## rhombohedral PtSeS (R3m)
ML-DFT (r2SCAN) results
polaron-renormalised hole mass: 1.10 m₀

## tetragonal Sc4Ga5Pt (P4/mmm)
ML-DFT (r2SCAN) results
longitudinal wave velocity: 4.89 km/s

## Ba2PbS3 (Pnma)
ML-r2SCAN+rVV10 results
∂Eg/∂p: -32 meV/GPa

## hexagonal Y3MnGaTe7 (P6_3), for T = 300 K
ML-DFT (r2SCAN) results
thermal diffusivity due to phonons: 0.60 mm²/s